| Compound | Space group | Case | Method | Ionization energy [eV] |
|---|---|---|---|---|
| (0001) AuBa6O19U3Y2 surface | R-3m, no. 166 | from the bulk band edges | ML-r²SCAN | 4.41 |
| (010) B4H16I4N2O2Pb surface | P21/c, no. 14 | from the bulk band edges | ML-r²SCAN+rVV10 | 5.95 |